# Neural-network predictions

Compound  Functional  Remark  V_th shift [V]
amorphous SiO2/HfO2 with an oxide layer of 50% Ba and 50% Te  ML-DFT-r2SCAN  a learned potential made the glass; this method failed a lab check; the HfO2 is largely crystalline  -1.040